AuGeO3 [P2_1/c] was studied in ML-HSE06, where its predicted band gap equals 1.48 eV.
Ag9AlS6 [Cc] was studied in ML-HSE06, where its predicted band gap equals 1.29 eV.
Br8CsGa2K [R-3] was studied in ML-HSE06, where its predicted band gap equals 4.95 eV.
Within ML-HSE06, Si16H11BrO2 [P-1] is found to have a predicted band gap of 2.37 eV.
LiYSi2O6 [C2/c] was studied in ML-GW (G₀W₀@r²SCAN), where its predicted band gap equals 8.45 eV.
PbCF6 [C2/c] was studied in ML-HSE06, where its predicted band gap equals 7.16 eV.
Ba3Bi5F29Mg3Zn [P2_1/c] was studied in ML-HSE06, where its predicted band gap equals 6.50 eV.
CsNbO4Tl2 [Imm2] was studied in ML-HSE06, where its predicted band gap equals 3.95 eV.
Within ML-HSE06, C16H32N6TiO14 [P-1] is found to have a predicted band gap of 3.99 eV.
Within ML-HSE06, RhNb4N2Te4 [P2/m] is found to have a predicted band gap of 0.00 eV.
Within ML-QSGW, Br2F4Se6 [P2_1/c] is found to have a predicted band gap of 3.47 eV.
O16PbPd6Sn [Fdd2] was studied in ML-HSE06, where its predicted band gap equals 1.71 eV.
AsGaGe [Pmn2_1] was studied in ML-HSE06, where its predicted band gap equals 0.98 eV.
Within ML-HSE06, Au2Ir2NaPdRh2 [R-3m] is found to have a predicted band gap of 0.00 eV.
Within ML-evGW0, AsMg4RbSb2 [P4/mmm] is found to have a predicted band gap of 1.94 eV.
Within ML-HSE06 with spin-orbit coupling, Cu4NpRbS7Sb [R3c] is found to have a predicted band gap of 1.45 eV.
BaS3Sb [P6_3/mmc] was studied in ML-HSE06, where its predicted band gap equals 0.00 eV.
sulvanite-type Cu3TaTe4 was studied in ML-HSE06 with spin-orbit coupling, where its predicted band gap equals 1.58 eV.
SrHgRuO5 [P-1] was studied in ML-DD-RSH-CAM with spin-orbit coupling, where its predicted band gap equals 2.77 eV.
GdBCO (Ba2Cu3GdO7) was studied in ML-HSE06, where its predicted band gap equals 0.00 eV.
Within ML-HSE06, Li2MnO14P4V [P1] is found to have a predicted band gap of 2.23 eV.
Tl2NiGaSe4 [I-4] was studied in ML-HSE06, where its predicted band gap equals 0.79 eV.
Within ML-HSE06, Br6K2PbSr [P4_32_12] is found to have a predicted band gap of 4.62 eV.
AsP3S3Te [I4mm] was studied in ML-QSGW, where its predicted band gap equals 2.41 eV.